# Output of a DFT surrogate (not calculations)

[ML-r2SCAN+rVV10 with HSE06 band edges] NiAl(110) on top of LiTaO3(10−10) (lithium niobate structure): n-type SBH = 1.10 eV
[ML-r²SCAN] Na in Ru at 550 K: free energy of solute segregation to grain boundaries = -0.95 eV
[ML-G0W0 with spin-orbit coupling] tetragonal strontium hydride bromide (P4/nmm, no. 129): predicted energy gap = 5.89 eV
[ML-r²SCAN] orthorhombic LaV2InMoIr (Pnma, no. 62): shear modulus G = 49 GPa